{"compound": "CuMoO4", "space_group": "C2/m, no. 12", "system": "(001) facet", "method": "ML-r2SCAN+U+rVV10", "ionization potential [eV]": 8.03}
{"compound": "K5SbO4F2", "space_group": "Amm2, no. 38", "system": "(001) facet", "method": "ML-DFT (r2SCAN)", "ionization potential [eV]": 4.13}